Surrogate-model predictions for possibly hypothetical materials (not calculations):

Compound & Symmetry & System & Theory & Remark & Result \\
\hline
amorphous SiTaAlON (24.7 at.% Si, 8.1 at.% Ta, 2.5 at.% Al, 47.2 at.% O and 17.5 at.% N) & - & - & an ML model of a learned potential & - & mass density 3.82 g/cm^3 \\
Sn & I4$_{1}$/amd & dilute Ir dopant & ML-r2SCAN & - & solution energy E$_{sol}$ (elemental solute reference) 0.24 eV \\
Rh$_{3}$TiP$_{2}$ & Pmc2$_{1}$ & - & ML-r2SCAN & - & compression modulus 220 GPa \\
Co3Sn5Sb & P2/m & (013) surface & ML-r2SCAN & - & surface energy σ 0.84 J m-2 \\
Ni3Cu4Zn & C2/m & - & ML-r2SCAN & - & free-carrier plasma frequency 5.13 eV \\
film of W(110) on ZrSi(111) & - & - & ML-r2SCAN+rVV10 & this method failed a lab check & ideal work of separation (W$_{sep}$) 4.22 J m-2 \\
ordered In$_{0.2}$Al$_{0.8}$Sb & Imm2 & - & ML-r2SCAN & - & formation enthalpy -0.25 eV per atom \\
GaCu$_{6}$Ti & P4/mmm & - & ML-r2SCAN & - & shear modulus μ 56 GPa \\
CoNiSe$_{6}$ & P$\bar{1}$ & - & ML-r2SCAN & - & formation enthalpy -0.17 eV per atom \\
In$_{5}$Rh$_{4}$Ru & P4/mmm & - & ML-r2SCAN & - & shear modulus μ 75 GPa \\
AlGaSb (62.5% Al)/GaAsSb (37.5% Sb) interface, coherently strained to (001)-oriented GaAs & - & - & ML-HSE06 + spin-orbit coupling & this method failed a lab check & conduction-band offset (GaAs$_{0.625}$Sb$_{0.375}$ minus Al$_{0.625}$Ga$_{0.375}$Sb) 0.10 eV \\
AuCuTe & P1 & - & ML-r2SCAN+rVV10 & - & estimated bandgap 0.00 eV \\